Crystal, Space group, Case, Method, Remark, Transition level above valence band (0/-1) [eV]
KCu₂NbSe₄, "Ama2, no. 40", S substituting for Se, ML-HSE, further charges may be stable, 2.4
Sr₇Hf(BO₃)₆, "R-3, no. 148", Nb substituting for Hf, ML-HSE, further charges may be stable, 4.2
Ca₂SiO₄, "I4/mmm, no. 139", Si interstitial, ML-HSE, further charges may be stable, 4.4
La₂Zr₂O₇ pyrochlore, -, Al substituting for Zr, ML-r²SCAN with HSE06 band edges, further charges may be stable, 1.1
Ba₃(BO₃)P, "R3, no. 146", antisite O on the P sublattice, ML-r²SCAN with HSE06 band edges, further charges may be stable, 2.0
Li₄SrP₂, "R-3m, no. 166", Zn substituting for Li, ML-r²SCAN with HSE06 band edges, further charges may be stable, 1.6
C₇H₁₁MnN₅O₇, "P-1, no. 2", antisite H on the N sublattice, ML-r²SCAN with HSE06 band edges, further charges may be stable, 2.6
CsAcZnO₃, "P2₁/m, no. 11", Ac interstitial, ML-HSE, further charges may be stable, 3.8
BN, "P6₃/mmc, no. 194", Be substituting for B, ML-HSE, further charges may be stable, 0.7
AsVO5, P21/c, Ti on V's site, ML-r²SCAN with HSE06 band edges, further charges may be stable, 1.4
ordered In₀.₇₅Al₀.₂₅N, "P-43m, no. 215", Zn substituting for In, ML-r²SCAN with HSE06 band edges, further charges may be stable, 0.4
Ra3In2P4, Pnnm, Li on Ra's site, ML-DD-RSH-CAM, further charges may be stable, 0.1
Sr2Ti3O8, C2/m, Ga on Ti's site, ML-r²SCAN with HSE06 band edges, further charges may be stable, 1.1
YBO2Se, Cmc21, Eu on Y's site, ML-r²SCAN with HSE06 band edges, further charges may be stable, 1.6
Ca₇Hf(BO₃)₆, "R-3, no. 148", B vacancy, ML-r²SCAN with HSE06 band edges, further charges may be stable, 2.4
K2Al2Te3Se, C2, Se vacancy, ML-r²SCAN+rVV10 with HSE06 band edges, further charges may be stable, 2.6
K₂ZnH₂O, "Cmcm, no. 63", H vacancy, ML-r²SCAN with HSE06 band edges, further charges may be stable, 3.5
Sr₃Al₃Ge₂SbO₁₄, "P321, no. 150", W substituting for Sb, ML-HSE, further charges may be stable, 5.0
Mg5Cr8Sb12Te35, P31, Sn on Sb's site, ML-r²SCAN+rVV10 with HSE06 band edges, further charges may be stable, 0.0
LiSr₃BiO₆, "C2/c, no. 15", O vacancy, ML-HSE, further charges may be stable, 3.1
AlN, "P6₃mc, no. 186", Mg substituting for Al, ML-r²SCAN with HSE06 band edges, further charges may be stable, 1.0
Ti₂Rh₂BiAs, "Pm, no. 6", Ti vacancy, ML-HSE, further charges may be stable, 0.3
MgNb2O6, Pbcn, F on O's site, ML-r²SCAN with HSE06 band edges, further charges may be stable, 4.3
La₁₀S₁₉, "P4₂/n, no. 86", S interstitial, ML-r²SCAN with HSE06 band edges, further charges may be stable, 1.2
MgBeSi₂As₄, "I-4, no. 82", Ti substituting for Si, ML-r²SCAN+rVV10 with HSE06 band edges, further charges may be stable, 1.3
GaAlO3, C2/m, Mg on Al's site, ML-HSE, further charges may be stable, 0.7
Li₃₁MnO₈SeCl₁₅, "P2, no. 3", antisite Se on the Li sublattice, ML-r²SCAN with HSE06 band edges, further charges may be stable, 2.2
CaAl₂SiS₆, "P1, no. 1", Al vacancy, ML-r²SCAN with HSE06 band edges, further charges may be stable, 1.5
Ca₅MnSnN₆, "C2/m, no. 12", C substituting for N, ML-HSE, further charges may be stable, 1.0
BaCa₅O₆, "C2/m, no. 12", Li substituting for Ca, ML-r²SCAN with HSE06 band edges, further charges may be stable, 0.8
ErAg3Bi2B7Br2O17, C2/c, Zr on Er's site, ML-r²SCAN with HSE06 band edges, further charges may be stable; 4f levels left out, 1.8